Estimates, from a fitted model

# ML-estimated Debye temperature [K]; ML-estimated volume per atom [Å³/atom]; ML-estimated bulk modulus K [GPa]; ML-estimated formation enthalpy [eV atom⁻¹]; ML-estimated highest Γ-point phonon frequency [cm^-1]
Ti2GeN: 520, 12.85, 194, -1.26, 573
Sn0.34In0.66Te: 170, 31.1, 31.3, -0.36, 132
BiAsBe: 250, 21.6, 62, -0.07, 523
NdEuTiN: 240, 21.7, 65, -0.84, 430
CoV4Te8: 200, 23.4, 48.7, -0.44, 265
Sc4HfOs: 270, 21.5, 91, -0.33, 264
I-43d Ti3Bi4Pt3: 210, 20.7, 122, -0.55, 242
Cu10Hg2As4S13: 250, 19.13, 60, -0.24, 394
CaGeTe: 240, 27.4, 40.3, -1.00, 238
H2Pd12O25: 400, 10.57, 159, -0.46, 955
ZrCoSi: 450, 14.81, 167, -0.89, 401
Mg3Bi1.98Te0.02: 170, 27.8, 38.8, -0.33, 235
Ag3Ba2PO6: 250, 16.57, 74, -2.00, 939
KAl0.99Ga0.01Si: 340, 26.0, 34.6, -0.21, 424
ScMoGe: 390, 17.34, 136, -0.65, 304
P4/nmm LiMnP: 410, 16.27, 48.8, -0.72, 398